Estimates for ideal, clean interfaces

Within surrogate r2SCAN+rVV10, tetragonal Ta$_{2}$B (101) on a monoclinic Pt$_{3}$Si (10$\bar{1}$) substrate is found to have an ideal work of separation of 5.49 J m-2. orthorhombic YAlO$_{3}$ (001) on an orthorhombic Sn$_{2}$S$_{3}$ (101) substrate was studied in surrogate r2SCAN+rVV10, where its ideal work of separation equals 0.46 J m-2. hexagonal Nb$_{3}$S$_{4}$ (10$\bar{1}$0) on a trigonal CaZn$_{2}$P$_{2}$ (0001) substrate was studied in surrogate r2SCAN+rVV10 (remark: this method failed a lab check: work of separation), where its ideal work of separation equals 1.13 J m-2. Within surrogate r2SCAN+rVV10, trigonal Ti$_{2}$O (01$\bar{1}$1) on a hexagonal Co (10$\bar{1}$1) substrate is found to have an ideal work of separation of 4.16 J m-2. Within surrogate r2SCAN+rVV10, Pm-3m TbZn(110) on I4/mmm WSi2(101) is found to have an ideal work of separation of 3.12 J m-2. P63mc InN(10-10) on Fm-3m NaCl(100) was studied in surrogate r2SCAN+rVV10, where its ideal work of separation equals 0.48 J m-2. Fm-3m CoSi2(110) on Pbcm PbO(100) was studied in surrogate r2SCAN+rVV10 (remark: this method failed a lab check: work of separation), where its ideal work of separation equals 0.54 J m-2. Within surrogate r2SCAN+rVV10, cubic Laves phase LuIr$_{2}$ (100) on a trigonal La$_{2}$O$_{3}$ (01$\bar{1}$1) substrate (remark: this method failed a lab check: work of separation) is found to have an ideal work of separation of 1.51 J m-2. orthorhombic CuTe (001) on a tetragonal GeO$_{2}$ (100) substrate was studied in surrogate r2SCAN+rVV10 (remark: this method failed a lab check: work of separation), where its ideal work of separation equals 0.26 J m-2. tetragonal ZrAl$_{3}$ (001) on a hexagonal NbN (10$\bar{1}$0) substrate was studied in surrogate r2SCAN+rVV10, where its ideal work of separation equals 3.48 J m-2. Within surrogate r2SCAN+rVV10, Cmce P(010) on P-4m2 HgCdTe2(001) [zincblende (100)] is found to have an ideal work of separation of 0.28 J m-2. Within surrogate r2SCAN+rVV10, orthorhombic LaOS (110) on an orthorhombic AgCu$_{2}$PS$_{4}$ (010) substrate is found to have an ideal work of separation of 0.74 J m-2. Within surrogate r2SCAN+rVV10, Pnma MoGe2(100) on Fm-3m Ni(100) is found to have an ideal work of separation of 3.6 J m-2. Within surrogate r2SCAN+rVV10, Pm-3m VIr3(100) on F-43m CdS(100) (remark: this method failed a lab check: work of separation) is found to have an ideal work of separation of 3.07 J m-2. Within surrogate r2SCAN+rVV10, hexagonal Mg (10$\bar{1}$1) on an orthorhombic V$_{3}$B$_{4}$ (001) substrate is found to have an ideal work of separation of 3.18 J m-2. tetragonal BaO$_{2}$ (001) on a triclinic HfZrO$_{4}$ (001) [baddeleyite (001)] substrate was studied in surrogate r2SCAN+rVV10, where its ideal work of separation equals 1.06 J m-2.